Q: What does ML-r2SCAN+rVV10 give for P-3m1 MgO2H2(0001) on Cm AlGa3N4(010) [wurtzite (11-20)] (remark: this method failed a lab check)?
A: The work of separation is 0.83 J/m².

Q: What does ML-r2SCAN+rVV10 give for a film of cubic GaSb(110) on orthorhombic LaYO<sub>3</sub>(110) (remark: this method failed a lab check)?
A: The work of separation is 1.00 J/m².

Task: estimate the ML-r2SCAN+rVV10 result for a film of trigonal SrZn<sub>2</sub>P<sub>2</sub>(10-11) on simple cubic Po(100) (remark: this method failed a lab check).
Answer: work of separation 0.56 J/m²

Q: What does ML-r2SCAN+rVV10 give for P42/mnm TaO2(100) on Immm Sr2PdO3(001) (remark: this method failed a lab check)?
A: The work of separation is 0.61 J/m².

Task: estimate the ML-r2SCAN+rVV10 result for a film of hexagonal InN(0001)A on trigonal Nd<sub>2</sub>O<sub>2</sub>S(0001) (remark: this method failed a lab check).
Answer: work of separation 1.71 J/m²

Q: What does ML-r2SCAN+rVV10 give for a film of tetragonal MnIr(112) on tetragonal CsN<sub>3</sub>(110) (remark: this method failed a lab check)?
A: The work of separation is 0.68 J/m².

Task: estimate the ML-r2SCAN+rVV10 result for a film of trigonal PtSe<sub>2</sub>(0001) on body-centered cubic V(110), lattice match 2 (remark: this method failed a lab check).
Answer: work of separation 2.45 J/m²

Task: estimate the ML-r2SCAN+rVV10 result for a film of face-centered cubic Al(100) on cubic GaAs(110) (remark: this method failed a lab check).
Answer: work of separation 0.98 J/m²

Q: What does ML-r2SCAN+rVV10 give for a film of D019 Ti<sub>3</sub>Al(0001) on tetragonal Sn(110) (remark: this method failed a lab check)?
A: The work of separation is 2.68 J/m².

Q: What does ML-r2SCAN+rVV10 give for a film of cubic LaNi<sub>2</sub>(111) on monoclinic LaNbO<sub>4</sub>(110) (remark: this method failed a lab check)?
A: The work of separation is 1.62 J/m².

Task: estimate the ML-r2SCAN+rVV10 result for Fd-3m Ti2C(111) on P63/mcm Ti5Si3(10-10) (remark: this method failed a lab check).
Answer: work of separation 5.25 J/m²

Task: estimate the ML-r2SCAN+rVV10 result for a film of orthorhombic TiGe<sub>2</sub>(010) on SnI(001) (P4<sub>2</sub>/ncm) (remark: this method failed a lab check).
Answer: work of separation 0.45 J/m²

Task: estimate the ML-r2SCAN+rVV10 result for a film of hexagonal In<sub>2</sub>Se<sub>3</sub>(10-10) on cubic In<sub>2</sub>O<sub>3</sub>(100) (remark: this method failed a lab check).
Answer: work of separation 1.27 J/m²

Q: What does ML-r2SCAN+rVV10 give for a film of orthorhombic ZnSb(010) on rhombohedral NaBiO<sub>3</sub>(0001) (remark: this method failed a lab check)?
A: The work of separation is 1.18 J/m².

Task: estimate the ML-r2SCAN+rVV10 result for a film of trirutile-type MgTa<sub>2</sub>O<sub>6</sub>(101) on rhombohedral NaTmS<sub>2</sub>(10-14) (remark: this method failed a lab check).
Answer: work of separation 0.88 J/m²

Task: estimate the ML-r2SCAN+rVV10 result for a film of rhombohedral Bi(01-12) on cubic GaSb(110) (remark: this method failed a lab check).
Answer: work of separation 0.51 J/m²